Q: What does ML-r2SCAN+U give for C2CrNaO6 (R-3, No. 148)?
A: The ΔH_f is -1.92 eV atom⁻¹.

Q: What does ML-r2SCAN+rVV10 give for Cd4MgS4Te (I-4, No. 82)?
A: The ΔH_f is -0.88 eV atom⁻¹.

Task: estimate the ML-r2SCAN+rVV10 result for Br6GaRbZr (P-31c, No. 163).
Answer: ΔH_f -1.46 eV atom⁻¹

Task: estimate the ML-r2SCAN+rVV10 result for BaRa3Te4 (Pm-3m, No. 221).
Answer: ΔH_f -2.02 eV atom⁻¹

Q: What does ML-r2SCAN+U give for MnO4Pd (R-3m, No. 166)?
A: The ΔH_f is -1.06 eV atom⁻¹.

Task: estimate the ML-r2SCAN+rVV10 result for hafnium dichloride (P63/mmc, No. 194).
Answer: ΔH_f -1.86 eV atom⁻¹

Q: What does ML-r2SCAN+U give for Bi2HfO7Th (P-1, No. 2)?
A: The ΔH_f is -2.78 eV atom⁻¹.

Q: What does ML-r2SCAN meta-GGA give for Al3RhSc2 (P63/mmc, No. 194)?
A: The ΔH_f is -0.82 eV atom⁻¹.